Calculated results with some random noise added

monoclinic HfO2 (space group P21/c), aluminum substituting for hafnium next to a titanium atom occupying a hafnium site
functional: approximate HSE06
binding energy (positive if they attract) (between neutral defects): 0.24 eV